Surrogate-model predictions

Task: estimate the estimated r2SCAN+rVV10 result for Pb(001) on top of ZrN(110) (rock salt structure) (remark: this method has passed no lab check, and failed one on pairs that react).
Answer: work of separation 1.8 J/m²

Q: What does estimated r2SCAN+rVV10 give for hexagonal NbSi2(10-10) on hexagonal BeO(11-20) (remark: this method failed a lab check: work of separation)?
A: The work of separation is 0.9 J/m².